Estimates for ideal, clean interfaces

We ran estimated r2SCAN+rVV10 on C2/m CoGe(110) on Cmcm NiB(010) and found that its W_sep is 3.29 J m⁻².
When a Pnma Cr3C2 (100)/P6_3/mmc MnSb (10-10) stack is calculated with estimated r2SCAN+rVV10, the W_sep is 2.93 J m⁻².